# Estimates from a network trained on simulations (not simulated directly)

[ML-HSE06 with spin–orbit coupling] InxGa1−xAs (x = 0.875)–AlAs1−xSbx (x = 0.625) heterointerface, pseudomorphic on InAs(001) (remark: this method failed a lab check): valence band discontinuity ΔE_v (positive if higher in the first layer) = -0.04 eV
[ML-HSE06 with spin–orbit coupling] In0.375Ga0.625As0.8125Sb0.1875/In0.1875Al0.3125Ga0.5As on InP(001) (remark: this method failed a lab check): valence band discontinuity ΔE_v (positive if higher in the first layer) = 0.27 eV
[ML-HSE06 with spin–orbit coupling] In0.125Al0.3125Ga0.5625N–AlN heterointerface, pseudomorphic on InN(0001) (remark: this method failed a lab check): valence band discontinuity ΔE_v (positive if higher in the first layer) = 0.34 eV
[ML-HSE06 with spin–orbit coupling] In0.625Ga0.375P/In0.1875Ga0.8125P on InP(110) (remark: this method failed a lab check): valence band discontinuity ΔE_v (positive if higher in the first layer) = -0.16 eV